1. Ni1 O6 S1 Sr2 [#14]: ML-r²SCAN Young's modulus E 170 GPa
2. Ga7 Hg1 Po8 [#5]: ML-r²SCAN Young's modulus E 40.1 GPa
3. Ti8Si3NiGe2 [Immm]: ML-r²SCAN Young's modulus E 212 GPa
4. Cd6 Mg2 S4 Te5 Zn1 [#2]: ML-r²SCAN Young's modulus E 43.0 GPa
5. Zr2HfTiIr4 [Immm]: ML-r²SCAN Young's modulus E 207 GPa
6. Al3 Os2 Re2 Sc3 [#221]: ML-r²SCAN Young's modulus E 190 GPa
7. Al7 Ba2 Zn1 [#20]: ML-r²SCAN Young's modulus E 93 GPa
8. Ca1 O12 P3 Ti1 V1 [#9]: ML-r²SCAN+U Young's modulus E 147 GPa
9. Er2 K1 S1 Te3 [#166]: ML-r²SCAN+rVV10 Young's modulus E 37.2 GPa
10. Al1 Ta5 Ti3 [#44]: ML-GGA-PBEsol Young's modulus E 144 GPa
11. Na1 Sc5 Se8 [#12]: ML-r²SCAN+rVV10 Young's modulus E 68 GPa
12. Sc5Zn4Au [P-4m2]: ML-r²SCAN Young's modulus E 119 GPa